Estimated by a model fitted to DFT

Compound, Symmetry, System, Functional, Result
wurtzite zinc monoxide, -, iodine–fluorine defect pair (I_O–Fᵢ), ML-predicted HSE06, "association energy (Fermi level at the conduction band minimum, positive = bound) 0.89 eV"
sapphire (aluminum(III) oxide), -, lithium–nitrogen defect pair (Li_Al–Nᵢ), estimated HSE06, "association energy ((Li_Al–Nᵢ)• formed from Li_Al′ + Nᵢ••, positive = bound) 2.8 eV"
ceria (ceric oxide), Fm3̄m, carbon–indium defect pair (CCe–InCe), ML-estimated HSE06, "association energy ((C_Ce–In_Ce)•••• formed from C_Ce••• + In_Ce•, positive = bound) 0.68 eV"
C-type scandium sesquioxide, -, gallium–manganese defect pair (GaO–MnSc), ML-estimated HSE06, "association energy (neutral defects, positive = bound) 2.27 eV"
4H-carborundum, -, bismuth–chlorine defect pair (BiC–ClSi), ML-HSE06, "association energy ((Bi_C–Cl_Si)••• formed from Bi_C• + Cl_Si••, positive = bound) 0.27 eV"
zinc-blende indium monophosphide, F4̄3m, boron–tin defect pair (BIn–SnIn), ML-estimated HSE06, "association energy (Fermi level at the conduction band minimum, positive = bound) -0.03 eV"
monoclinic gallium sesquioxide, -, phosphorus–fluorine defect pair (P_Ga–Fᵢ), surrogate HSE06, "association energy ((P_Ga–Fᵢ)′ formed from P_Ga× + Fᵢ′, positive = bound) 0.51 eV"
wurtzite beryllium monoxide, -, carbon–chromium defect pair (C_O–Crᵢ), ML-HSE06, "association energy ((C_O–Crᵢ)•• formed from C_O× + Crᵢ••, positive = bound) 3.13 eV"
calcium difluoride, Fm3̄m, barium–tungsten defect pair (BaCa–WCa), surrogate HSE06, "association energy (neutral defects, positive = bound) 0.21 eV"
wurtzite GaN, P63mc, F on N's site next to interstitial C, estimated HSE06, "association energy (neutral defects, positive = bound) 2.46 eV"
bixbyite yttrium sesquioxide, -, antimony–chlorine defect pair (Sb_Y–Clᵢ), estimated HSE06, "association energy ((Sb_Y–Clᵢ)••• formed from Sb_Y•• + Clᵢ•, positive = bound) -0.29 eV"
beta-trisilicon tetranitride, P6₃/m, aluminum–cadmium defect pair (AlSi–CdSi), surrogate HSE06, "association energy ((Al_Si–Cd_Si)′ formed from Al_Si′ + Cd_Si×, positive = bound) 0.3 eV"
baddeleyite (zirconium(IV) oxide), -, tantalum–copper defect pair (Ta_Zr–Cuᵢ), estimated HSE06, "association energy ((Ta_Zr–Cuᵢ)• formed from Ta_Zr× + Cuᵢ•, positive = bound) 0.29 eV"
wurtzite aluminium nitride, P6₃mc, aluminum–magnesium defect pair (AlN–MgAl), ML-estimated HSE06, "association energy (Fermi level at the conduction band minimum, positive = bound) -1.16 eV"
InGaZnO4, P2/m, "B on Zn's site next to W on In's site, an ordered alloy", ML-predicted HSE06, "association energy (Fermi level at the conduction band minimum, positive = bound) -0.14 eV"
cubic diamond (carbon), -, indium–nitrogen defect pair (In_C–Nᵢ), ML-HSE06, "association energy ((In_C–Nᵢ)× formed from In_C× + Nᵢ×, positive = bound) 2.93 eV"
monoclinic HfO2, P21/c, interstitial Cu next to interstitial Hf, estimated HSE06, "association energy (neutral defects, positive = bound) 1.53 eV"
diamond-cubic Ge, Fd-3m, Ga on Ge's site next to interstitial Cl, surrogate HSE06, "association energy (Fermi level at the conduction band minimum, positive = bound) 0.57 eV"
α-quartz silicon(IV) oxide, P3₂21, fluorine–oxygen defect pair (Fᵢ–Oᵢ), estimated HSE06, "association energy ((Fᵢ–Oᵢ)′′′ formed from Fᵢ′ + Oᵢ′′, positive = bound) -1.01 eV"
argutite (germanium(IV) oxide), -, lutetium–sulfur defect pair (LuGe–SO), ML-estimated HSE06, "association energy ((Lu_Ge–S_O)× formed from Lu_Ge′ + S_O•, positive = bound) 0.7 eV"
anatase titanium(IV) oxide, I4₁/amd, molybdenum–potassium defect pair (Mo_Ti–Kᵢ), estimated HSE06, "association energy ((Mo_Ti–Kᵢ)••• formed from Mo_Ti•• + Kᵢ•, positive = bound) -0.15 eV"
zinc-blende AlAs, F-43m, Br on As's site next to interstitial Li, estimated HSE06, "association energy ((Br_As–Liᵢ)••• formed from Br_As•• + Liᵢ•, positive = bound) -0.75 eV"
h-boron nitride, -, chlorine–manganese defect pair (ClN–MnB), ML-predicted HSE06, "association energy (Fermi level at the conduction band minimum, positive = bound) 1.72 eV"
ZrSiO4, I41/amd, F on O's site next to Te on O's site, surrogate HSE06, "association energy ((F_O–Te_O)••• formed from F_O• + Te_O••, positive = bound) -0.1 eV"
diamond cubic Si, Fd-3m, Ni on Si's site next to Pt on Si's site, ML-HSE06, "association energy ((Ni_Si–Pt_Si)• formed from Ni_Si× + Pt_Si•, positive = bound) 1.1 eV"
rutile tin(IV) oxide, -, niobium–chlorine defect pair (Nb_Sn–Clᵢ), ML-predicted HSE06, "association energy ((Nb_Sn–Clᵢ)•• formed from Nb_Sn• + Clᵢ•, positive = bound) -0.05 eV"
rock-salt magnesium monoxide, -, iron–vacancy defect pair (FeMg–VMg), ML-HSE06, "association energy ((Fe_Mg–V_Mg)•• formed from Fe_Mg•• + V_Mg×, positive = bound) 0.57 eV"
CuAu-I ordered InGaAs₂, P4̄m2, "magnesium–vacancy defect pair (MgIn–VGa), ordered mixed crystal", estimated HSE06, "association energy ((Mg_In–V_Ga)′′ formed from Mg_In′ + V_Ga′, positive = bound) -0.08 eV"
rhombohedral perovskite lanthanum aluminium oxide, -, calcium–sulfur defect pair (CaLa–SO), ML-estimated HSE06, "association energy (neutral defects, positive = bound) 1.17 eV"
Si2N2O, Cmc21, K on Si's site next to Ta on Si's site, surrogate HSE06, "association energy ((K_Si–Ta_Si)•• formed from K_Si• + Ta_Si•, positive = bound) 0.37 eV"
ZB gallium monoarsenide, -, complex formed by the iron interstitial and the vanadium interstitial, ML-estimated HSE06, "association energy ((Feᵢ–vanadiumᵢ)× formed from Feᵢ× + vanadiumᵢ×, positive = bound) 0.51 eV"
tungstenite (tungsten(IV) sulfide), P6₃/mmc, zirconium–sodium defect pair (Zr_W–Naᵢ), estimated HSE06, "association energy (neutral defects, positive = bound) 1.91 eV"